Machine-learning estimates, not calculations

ML-estimated r2SCAN+rVV10 run on I41/amd YSi2(101) on P-6m2 WC(10-11) finished: ideal work of separation = 3.2 J/m^2
ML-estimated r2SCAN+rVV10 run on cubic YB6(111)/orthorhombic Ca2SnO4(010) interface (remark: this method failed a lab check: work of separation) finished: ideal work of separation = 2.03 J/m^2